* rhombohedral SnSb2Te4(0001) contacted by monoclinic Ni3Sn4(001): ML-r2SCAN+rVV10 with HSE06 band edges (remark: this method failed a lab check) n-type Schottky barrier height -0.11 eV
* cubic zinc telluride (110) contacted by orthorhombic IrGe(011): ML-r2SCAN+rVV10 with HSE06 band edges (remark: this method failed a lab check) n-type Schottky barrier height 1.36 eV
* tetragonal tin monoxide (001) contacted by monoclinic zirconium tritelluride (001): ML-r2SCAN+rVV10 with HSE06 band edges (remark: this method failed a lab check) n-type Schottky barrier height 0.29 eV
* orthorhombic germanium disulfide (110) contacted by cubic YZn(111), lattice match 3: ML-r2SCAN+rVV10 with HSE06 band edges (remark: this method failed a lab check) n-type Schottky barrier height 0.92 eV